crystal, space group, case, method, remark, result
Bi5GaSi6O21, C2, -, ML-r2SCAN meta-GGA, -, hole mass 2.38 m_e
BaAs2O6, C2/c, nitrogen-for-oxygen substitution, ML-HSE06 hybrid DFT, further charges may be stable, transition level above valence band (0/-1) 2.19 eV
AlP/Al0.6875Ga0.3125As0.25P0.75 heterostructure grown on Si0.5Ge0.5(001), -, -, ML-HSE06 with spin–orbit coupling, this method failed a lab check, electron barrier from the first layer into the second 0.24 eV
AuBa2P, Cmcm, -, ML-PBEsol with spin–orbit coupling, -, resistivity at 300 K 122 μΩ cm